Properties predicted by machine learning (not calculations):

Task: estimate the ML-r²SCAN result for Zr$_2$VPd$_3$Au$_6$ (Pmc2$_1$).
Answer: estimated band gap 0.0 eV

Task: estimate the ML-r²SCAN result for Cu$_6$ZrZnS$_8$ (Pca2$_1$).
Answer: estimated band gap 0.0 eV